Approximate values from a learned model for known or invented materials

ML-DFT-r2SCAN predicts that Mo<sub>3</sub>Pb/hafnium oxide (remark: a learned potential made the glass; this method failed a lab check) has an effective work function of the metal on the dielectric of 4.11 eV.
ML-DFT-r2SCAN predicts that crystalline Ti<sub>3</sub>SrN<sub>4</sub>/alumina, interfacial oxygen 7 nm⁻² (remark: a learned potential made the glass; this method failed a lab check) has an effective work function of the metal on the dielectric of 5.12 eV.
ML-DFT-r2SCAN predicts that Sr<sub>3</sub>Ir/hafnium silicate (remark: a learned potential made the glass; this method failed a lab check) has an effective work function of the metal on the dielectric of 3.66 eV.
ML-DFT-r2SCAN predicts that crystalline Mo<sub>3</sub>WN<sub>4</sub>/zirconia (remark: a learned potential made the glass; this method failed a lab check) has an effective work function of the metal on the dielectric of 3.99 eV.
ML-DFT-r2SCAN gives Ru<sub>3</sub>Mo/zirconia (remark: a learned potential made the glass; this method failed a lab check) an effective work function of the metal on the dielectric of 4.36 eV.
ML-DFT-r2SCAN gives IrY/alumina (remark: a learned potential made the glass; this method failed a lab check) an effective work function of the metal on the dielectric of 3.47 eV.
ML-DFT-r2SCAN predicts that AgCa on amorphous Al2O3 (remark: a learned potential made the glass; this method failed a lab check) has an effective work function of the metal on the dielectric of 3.31 eV.
ML-DFT-r2SCAN gives crystalline Ta<sub>3</sub>TiN<sub>4</sub>/alumina, interfacial oxygen 7 nm⁻² (remark: a learned potential made the glass; this method failed a lab check) an effective work function of the metal on the dielectric of 5.65 eV.
ML-DFT-r2SCAN predicts that Y<sub>3</sub>Mg/hafnium oxide (remark: a learned potential made the glass; this method failed a lab check) has an effective work function of the metal on the dielectric of 3.28 eV.
ML-DFT-r2SCAN gives largely disordered PbPd/hafnium oxide (remark: a learned potential made the glass; this method failed a lab check) an effective work function of the metal on the dielectric of 4.31 eV.
ML-DFT-r2SCAN gives crystalline MoPd on amorphous HfSiO4 with 4.5 O/nm² between them (remark: a learned potential made the glass; this method failed a lab check) an effective work function of the metal on the dielectric of 5.20 eV.
ML-DFT-r2SCAN predicts that crystalline Hf3AlN4 on amorphous Al2O3 (remark: a learned potential made the glass; this method failed a lab check) has an effective work function of the metal on the dielectric of 4.51 eV.
ML-DFT-r2SCAN gives crystalline Au3Ni on amorphous ZrO2 with 2 O/nm² between them (remark: a learned potential made the glass; this method failed a lab check) an effective work function of the metal on the dielectric of 5.45 eV.
ML-DFT-r2SCAN predicts that Si<sub>3</sub>Sc/zirconia (remark: a learned potential made the glass; this method failed a lab check) has an effective work function of the metal on the dielectric of 3.76 eV.
ML-DFT-r2SCAN gives crystalline zirconium/alumina (remark: a learned potential made the glass; this method failed a lab check) an effective work function of the metal on the dielectric of 3.63 eV.
ML-DFT-r2SCAN predicts that Sc<sub>3</sub>Ti/alumina (remark: a learned potential made the glass; this method failed a lab check) has an effective work function of the metal on the dielectric of 3.44 eV.
ML-DFT-r2SCAN gives Fe<sub>3</sub>Ta/hafnium oxide (remark: a learned potential made the glass; this method failed a lab check) an effective work function of the metal on the dielectric of 3.95 eV.
ML-DFT-r2SCAN predicts that Sc<sub>3</sub>Ti/silica (remark: a learned potential made the glass; this method failed a lab check) has an effective work function of the metal on the dielectric of 3.34 eV.
ML-DFT-r2SCAN gives Mn3Ru on amorphous SiO2 (remark: a learned potential made the glass; this method failed a lab check) an effective work function of the metal on the dielectric of 4.29 eV.
ML-DFT-r2SCAN gives Ta<sub>3</sub>Tl/zirconia (remark: a learned potential made the glass; this method failed a lab check) an effective work function of the metal on the dielectric of 3.98 eV.
ML-DFT-r2SCAN gives titanium monosilicide/hafnium oxide (remark: a learned potential made the glass; this method failed a lab check) an effective work function of the metal on the dielectric of 3.72 eV.
ML-DFT-r2SCAN gives Mo<sub>3</sub>Re/hafnium silicate, interfacial oxygen 7 nm⁻² (remark: a learned potential made the glass; this method failed a lab check) an effective work function of the metal on the dielectric of 4.76 eV.
ML-DFT-r2SCAN gives crystalline MoSb/hafnium oxide (remark: a learned potential made the glass; this method failed a lab check) an effective work function of the metal on the dielectric of 4.41 eV.
ML-DFT-r2SCAN gives Ir<sub>3</sub>Zr/hafnium oxide (remark: a learned potential made the glass; this method failed a lab check) an effective work function of the metal on the dielectric of 4.28 eV.